# Learned estimates of DFT results for known or invented materials (not first-principles results)

Calculations on the Re(0001)/ZrNCl monolayer contact with ML-r2SCAN+rVV10 yield a unrelaxed work of separation of 0.5 J/m².
Calculations on the Ru(10-11)/α-In2Se3 monolayer (tetrahedral In down) contact with ML-r2SCAN+rVV10 yield a unrelaxed work of separation of 4.2 J/m².
With ML-r2SCAN+rVV10, we obtain for the Pt(111)/PdS2 monolayer contact a unrelaxed work of separation of 1.5 J/m².
Calculations on the Cu(100)/antimonene monolayer contact with ML-r2SCAN+rVV10 yield a unrelaxed work of separation of 1.2 J/m².
With ML-r2SCAN+rVV10, we obtain for the Co(10-10)/HfS2 monolayer contact a unrelaxed work of separation of 1.4 J/m².
Calculations on the NbN(100)/phosphorene monolayer contact with ML-r2SCAN+rVV10 yield a unrelaxed work of separation of 1.6 J/m².
Calculations on monolayer PtS2 on TaN(100) with ML-r2SCAN+rVV10 yield a unrelaxed work of separation of 2.9 J/m².
With ML-r2SCAN+rVV10, we obtain for the Ga(010)/ZrSe3 monolayer contact a unrelaxed work of separation of 1.3 J/m².
Calculations on monolayer BiOI on NiSi2(110) with ML-r2SCAN+rVV10 yield a unrelaxed work of separation of 0.3 J/m².
Calculations on monolayer SnSe on AuAl2(111) with ML-r2SCAN+rVV10 yield a unrelaxed work of separation of 1.2 J/m².
With ML-r2SCAN+rVV10, we obtain for the 1T-TaS2/MoSe2 monolayer contact a unrelaxed work of separation of 0.3 J/m².
With ML-r2SCAN+rVV10, we obtain for the Co(10-10)/TiS3 monolayer contact a unrelaxed work of separation of 3.1 J/m².
With ML-r2SCAN+rVV10, we obtain for the Ru(10-10)/HfS2 monolayer contact a unrelaxed work of separation of 2.1 J/m².
With ML-r2SCAN+rVV10, we obtain for the Tl(10-10)/MoSSe monolayer (Se side down) contact a unrelaxed work of separation of 0.4 J/m².
With ML-r2SCAN+rVV10, we obtain for the NbC(100)/Bi2Te3 monolayer contact a unrelaxed work of separation of 0.6 J/m².
With ML-r2SCAN+rVV10, we obtain for monolayer h-BN on Pd(111) a unrelaxed work of separation of 0.5 J/m².
Calculations on the Ag(100)/MoTe2 monolayer contact with ML-r2SCAN+rVV10 yield a unrelaxed work of separation of 0.8 J/m².
Calculations on the Bi(01-12)/antimonene monolayer contact with ML-r2SCAN+rVV10 yield a unrelaxed work of separation of 0.3 J/m².
With ML-r2SCAN+rVV10, we obtain for the HfN(100)/PbI2 monolayer contact a unrelaxed work of separation of 1.7 J/m².
Calculations on the PtTe/GaS monolayer contact with ML-r2SCAN+rVV10 yield a unrelaxed work of separation of 0.3 J/m².
With ML-r2SCAN+rVV10, we obtain for the PdBi2/BiOI monolayer contact a unrelaxed work of separation of 0.3 J/m².
Calculations on monolayer PdSe2 on Cu3Au(111) with ML-r2SCAN+rVV10 yield a unrelaxed work of separation of 1.5 J/m².
With ML-r2SCAN+rVV10, we obtain for the Os(10-10)/GaTe monolayer contact a unrelaxed work of separation of 1.6 J/m².
With ML-r2SCAN+rVV10, we obtain for the Re(0001)/ZrSe3 monolayer contact a unrelaxed work of separation of 2.3 J/m².
With ML-r2SCAN+rVV10, we obtain for monolayer PtTe2 on HfN(100) a unrelaxed work of separation of 1.6 J/m².
Calculations on monolayer WSi2N4 on Hf(0001) with ML-r2SCAN+rVV10 yield a unrelaxed work of separation of 0.3 J/m².
Calculations on monolayer WS2 on NiSi2(111) with ML-r2SCAN+rVV10 yield a unrelaxed work of separation of 0.3 J/m².
With ML-r2SCAN+rVV10, we obtain for monolayer PtTe2 on RhTe2 a unrelaxed work of separation of 0.5 J/m².
With ML-r2SCAN+rVV10, we obtain for the Ru(10-11)/PtTe2 monolayer contact a unrelaxed work of separation of 2.1 J/m².
With ML-r2SCAN+rVV10, we obtain for the PtTe2/GaTe monolayer contact a unrelaxed work of separation of 0.2 J/m².
Calculations on the VTe2/BiOBr monolayer contact with ML-r2SCAN+rVV10 yield a unrelaxed work of separation of 0.2 J/m².
Calculations on the NbC(100)/SnS2 monolayer contact with ML-r2SCAN+rVV10 yield a unrelaxed work of separation of 1.1 J/m².